Calculated results with some random noise added

At the approximate HSE06 level, substitutional Be on the Ga site directly beside an extra Be atom between lattice sites in wurtzite GaN shows a binding energy (positive if they attract) (between neutral defects) of 4.83 eV.
According to approximate HSE06, the first-neighbour pair formed by N on the O sublattice and the Al_Ga substitutional defect in beta-Ga2O3 (C2/m) has a binding energy associated with Al_Ga(0) + N_O(0) → Al_Ga–N_O(0) of 0.19 eV.
According to approximate HSE06, one Ta atom in place of a host Hf atom next to a single Al atom replacing Zr in Hf0.5Zr0.5O2 in hafnia's polar orthorhombic form, with Hf and Zr in alternate (001) planes (remark: some electrons of Al_Zr–Ta_Hf(-3) may be the host's own) has a binding energy (attraction positive) for Al_Zr(-1) + Ta_Hf(-2) → Al_Zr–Ta_Hf(-3) of 0.01 eV.
According to approximate HSE06, the nearest-neighbour configuration of one O atom in place of a host N atom and the N vacancy in wurtzite AlN (P63mc) has a (0/-1) level measured from the valence band maximum of 4.45 eV.
At the approximate HSE06 level, a nearest-neighbor pair of P replacing a C atom and an O atom occupying a C site in C (Fd-3m) shows a binding energy (positive if they attract) (Fermi level at mid-gap) of 1.61 eV.
According to approximate r2SCAN, antimony migration by the interstitial mechanism in ZnSe (F-43m) (zinc-blende, charge +3) has a migration barrier (in all three dimensions) of 0.05 eV.
At the approximate HSE06 level, the Ge_Al-Hf_Al pair in α-Al2O3 (R-3c) (remark: some electrons of Ge_Al–Hf_Al(-4) may be the host's own; Ge_Al–Hf_Al(-4) may not be converged; the host may rearrange around Ge_Al–Hf_Al(-4)) shows a -2/-4 level relative to the VBM of 8.02 eV.
According to approximate HSE06, the O vacancy immediately neighbouring the Al-on-Mg substitution in MgO (Fm-3m) has a defect-pair binding energy for Al_Mg(+1) + v_O(0) → Al_Mg–v_O(+1) of 0.09 eV.
At the approximate HSE06 level, a Mg_Sc substitution next to a H_i interstitial in bixbyite Sc2O3 shows a ε(+1/0) referenced to the valence band edge of 0.58 eV.
At the approximate HSE06 level, a La_Hf substitution next to the oxygen vacancy in monoclinic HfO2 shows a reaction energy gain for La_Hf(-1) + v_O(0) → La_Hf–v_O(-1) of 0.45 eV.
At the approximate HSE06 level, Sn at a Si site paired with a V_Si vacancy in α-quartz SiO2 (P3221) (remark: Sn_Si–v_Si(0) may not be converged; Sn_Si–v_Si(-1) can rearrange into a lower defect; Sn_Si–v_Si can rearrange into a lower defect) shows a ε(0/-1) − E_V of 2.97 eV.
According to approximate HSE06, substitutional In on the Ga site directly beside the Ga-on-As substitution in ZB GaAs has a binding energy of the pair in charge state +1 of -0.01 eV.
At the approximate HSE06 level, a F_i interstitial beside gallium substituting for silicon in 4H-SiC shows a binding energy (positive if they attract) (Ga_Si(-1) + F_i(+1) → Ga_Si–F_i(0)) of 0.8 eV.
At the approximate HSE06 level, a vacancy on the O site in monoclinic ZrO2 (remark: at or just beyond a band edge in HSE06) shows a ε(-1/-2) above the valence band maximum of 5.19 eV.
According to approximate HSE06, Ag on Zn's site next to Ga on Zn's site in wurtzite ZnO has a charge transition level (+1/0) below the conduction band minimum of 2.12 eV.
At the approximate r2SCAN level, Ca_Ga bound to a nearest-neighbour Ga vacancy with charge -4 in zinc-blende GaP (remark: The guest and the vacancy have formal charges of one sign, so they may repel, and be kept together only by the definition; The r2SCAN search in 216 sites also met a path whose top is at only about 1.9 eV) shows a migration barrier (in all three dimensions) of 2.47 eV.
According to approximate HSE06, the first-neighbour pair formed by the F-on-O substitution and Al at a site normally held by Ge in hexagonal GeO2 (remark: Al_Ge–F_O(-2) is lower with its parts further apart) has a 0/-2 ionization level above the VBM of 5.18 eV.
According to approximate HSE06, the Nb_W-V_W complex in 2H-WSe2 (P63/mmc) has a position of the -1/-2 level above the VBM of 0.62 eV.
At the approximate HSE06 level, a nearest-neighbor pair of Si substituting for B and O substituting for N in h-BN (P63/mmc) shows a stabilization energy of the pair in O_N(+1) + Si_B(+1) → O_N–Si_B(+2) of -0.67 eV.
According to approximate r2SCAN, interstitial hafnium diffusion in CdTe (F-43m) (zinc-blende, charge +4) has a migration barrier (in all three dimensions) of 1.36 eV.
According to approximate HSE06, Al on Ge's site next to a vacancy of Ge in diamond-cubic Ge has a pair binding energy (Al_Ge(-1) + v_Ge(-2) → Al_Ge–v_Ge(-3)) of 0.72 eV.
At the approximate HSE06 level, an In vacancy beside Mg substituting for In in bixbyite In2O3 (Ia-3) (remark: Mg_In–v_In(-4) may not be converged) shows a binding energy of the pair in charge state -4 of -1.41 eV.
At the approximate HSE06 level, the oxygen vacancy beside substitutional nitrogen on the oxygen sublattice in rhombohedral LaAlO3 shows a neutral-state association energy of 2.25 eV.
At the approximate HSE06 level, the nearest-neighbour pair of an empty O lattice site and B occupying one Si site in hafnon, HfSiO4 shows a thermodynamic charge transition level (+2/+1) from the valence band of 0.05 eV.
At the approximate HSE06 level, Hf on In's site next to Li on Zn's site in crystalline InGaZnO4, with Ga and Zn ordered in rows shows an energy lowering upon pairing, Hf_In(+1) + Li_Zn(0) → Hf_In–Li_Zn(+1) of -0.51 eV.
At the approximate HSE06 level, the nearest-neighbour configuration of Be occupying one Ga site and the As vacancy in CuAu-type InGaAs2 (an ordered alloy) shows a complex binding energy for total charge 0 of 0.54 eV.
According to approximate HSE06, Pt on Si's site next to interstitial C in silicon (remark: Pt_Si–C_i(0) can rearrange into a lower defect; the host may rearrange around Pt_Si–C_i(0); Pt_Si–C_i can rearrange into a lower defect) has a thermodynamic 0/-1 level above the valence band of 0.58 eV.
At the approximate HSE06 level, germanium replacing an yttrium atom paired with an oxygen interstitial in cubic Y2O3 (remark: Ge_Y–O_i(-1) is lower with its parts further apart) shows a transition level above valence band (-1/-3) of 4.02 eV.
According to approximate HSE06, O atom at an interstitial site with charge 0 in bulk 2H-MoS2 has a migration barrier (within the (0 0 1) plane) of 2.01 eV.
According to approximate HSE06, the V_Be-V_Be complex in wurtzite BeO (P63mc) (remark: v_Be–v_Be(+1) can rearrange into a lower defect; the host may rearrange around v_Be–v_Be(+1); v_Be–v_Be can rearrange into a lower defect) has a +1/0 charge-state transition energy above the VBM of 1.27 eV.
According to approximate HSE06, aluminum replacing a silicon atom next to hafnium replacing a silicon atom in beta-Si3N4 has a 0/-1 level, VBM-referenced of 0.62 eV.